Neural-network predictions.

HfTeS bilayer | ML-r2SCAN+rVV10 (remark: this method failed a lab check) | work of adhesion (Wad) 0.278 J/m^2
tungsten, dilute Mg solute | ML-r²SCAN | enthalpy of solution from the pure element 1.34 eV
Ag2Ca2Cu2La3Sr (P-3m1) | ML-PBEsol | room-temperature resistivity 78 uOhm cm
glassy Nb–Sr–W–Zr–O (22.6 at.% Nb, 3.6 at.% Sr, 2.1 at.% W, 1.8 at.% Zr and 69.9 at.% O) | ML-r²SCAN (remark: a learned potential made the glass) | static k value 20.3
(102)-oriented aluminum arsenate surface (P2_1) | ML-r²SCAN | surface energy 0.92 J/m^2
amorphous SiO2/HfO2 with an oxide layer of 75% Ca and 25% Lu | ML-r²SCAN (remark: a learned potential made the glass; this method failed a lab check; the HfO2 is largely crystalline) | Vth change -0.737 V
(102)-oriented AgSr2Zn surface (P4/mmm) | ML-r²SCAN | electron work function 2.68 eV
Ca2Y2GeO7 (I4/mmm), O vacancy | ML-r2SCAN with HSE06 band edges (remark: further charges may be stable) | charge-state transition level (+1/0) referenced to the VBM 3.86 eV
Ba3Br4O5Si2 (P42_12) | ML-HSE06 | electronic contribution to the dielectric constant 3.03
Br6KLiRa2 (R3) | ML-r²SCAN | electronic contribution to the dielectric constant 2.95
Y0.6Lu0.4O1.29N0.14/4H-SiC | ML-r2SCAN with hybrid band edges (remark: a learned potential made the glass; this method failed a lab check) | conduction band offset (Y0.6Lu0.4O1.29N0.14 relative to 4H-SiC) -0.06 eV
Sc (10-10)/MoSSe monolayer (Se side down) contact | ML-r2SCAN+rVV10 with HSE06 band edges (remark: this method failed a lab check) | Schottky barrier to the conduction band 0.88 eV